Estimated by a model fitted to DFT

We ran ML-predicted r2SCAN+rVV10 on NbN(10-12) (P-6m2) on Ir₃Ge₇(100) (Im-3m) and found that its work of separation is 3.97 J/m².
When Pm-3m KMnF3(111) on I-42d AgAlSe2(103) is calculated with ML-predicted r2SCAN+rVV10, the work of separation is 1.16 J/m².
When ScB₁₂(100) (Fm-3m) on Si(110) (Fd-3m) is calculated with ML-predicted r2SCAN+rVV10 (remark: this method failed a lab check: work of separation), the work of separation is 2.28 J/m².
When MgPd(110) (Pm-3m) on CdTe(110) (F-43m) is calculated with ML-predicted r2SCAN+rVV10 (remark: this method failed a lab check: work of separation), the work of separation is 1.14 J/m².
When P63/mmc Co(0001) on R-3m Bi2Te2S(0001) is calculated with ML-predicted r2SCAN+rVV10 (remark: this method failed a lab check: work of separation), the work of separation is 0.98 J/m².
When FeRh(111) (Pm-3m) on LiI(100) (Fm-3m) is calculated with ML-predicted r2SCAN+rVV10 (remark: this method failed a lab check: work of separation), the work of separation is 0.76 J/m².
We ran ML-predicted r2SCAN+rVV10 on ThIr₅(10-10) (P6/mmm) on Nb₃Pt(110) (Pm-3n) and found that its work of separation is 5.36 J/m².
When RuB₂(100) (Pmmn) on ZrPtGe(001) (Pnma) is calculated with ML-predicted r2SCAN+rVV10, the work of separation is 3.81 J/m².